Values estimated by a neural network (not first-principles results)

Calculations on CrCo8GeBiTeO15 (P-1) with ML-r²SCAN yield a static dielectric constant of 14. Calculations on BaNiFe4O8 (barium nickel iron oxide) (F-43m) with ML-r²SCAN+U, with HSE06's ε∞ yield a static dielectric constant of 19. Calculations on C2H8Br3CdN (Fdd2) with ML-r²SCAN and r²SCAN+rVV10 yield a static dielectric constant of 5.3. Calculations on SrSmAl3O7 (strontium samarium aluminum oxide) (Cmm2) with ML-r²SCAN yield a static dielectric constant of 10. Calculations on MoO3 (molybdenum(VI) oxide) (R3c) with ML-r²SCAN yield a static dielectric constant of 20. Calculations on Bi2SrRuO6 (P21/c) with ML-r²SCAN and HSE06 yield a static dielectric constant of 29. Calculations on Sc2CrIO8 (C2/c) with ML-r²SCAN and HSE06 yield a static dielectric constant of 16. With ML-r²SCAN, we obtain for Hg3BeSe4 (P42/m) a static dielectric constant of 19. Calculations on Ba4SrO5 (barium strontium oxide) (I4/m) with ML-r²SCAN yield a static dielectric constant of 52. Calculations on BBiF5 (C2/c) with ML-r²SCAN+U and HSE06 yield a static dielectric constant of 11. Calculations on Pb3Cl4 (P42/mbc) with ML-r²SCAN yield a static dielectric constant of 28. With ML-r²SCAN, we obtain for C2H6N4O (P21/c) a static dielectric constant of 4.3. With ML-r²SCAN, we obtain for CdTiSiS5 (Cc) a static dielectric constant of 25. Calculations on CsHoF4 (cesium holmium fluoride) (P4/nbm) with ML-r²SCAN0 yield a static dielectric constant of 7. Calculations on ZnInAlS4 (zinc indium aluminum sulfide) (I-4) with ML-r²SCAN yield a static dielectric constant of 8. Calculations on SnIrS (P21/c) with ML-r²SCAN yield a static dielectric constant of 26. With ML-r²SCAN and r²SCAN+rVV10, we obtain for Na9Li6Al6Ga4As15 (I41/amd) a static dielectric constant of 16. With ML-r²SCAN and r²SCAN+rVV10, we obtain for Cs2BeGeTe4 (C2/c) a static dielectric constant of 9. Calculations on SrCu2SnSe4 (Ama2) with ML-r²SCAN and r²SCAN+rVV10 yield a static dielectric constant of 13. Calculations on YMg3N3 (yttrium magnesium nitride) (Fdd2) with ML-r²SCAN and HSE06 yield a static dielectric constant of 17. Calculations on Sr2Sb2O7 (Imma) with ML-r²SCAN yield a static dielectric constant of 14. Calculations on PSeF (P21) with ML-r²SCAN and r²SCAN+rVV10 yield a static dielectric constant of 5.9. With ML-r²SCAN and r²SCAN+rVV10, we obtain for Tl2S2 (thallium sulfide) (P-62m) a static dielectric constant of 23. With ML-r²SCAN and r²SCAN+rVV10, we obtain for FrNpGe2I3Br6 (P21/c) a static dielectric constant of 14.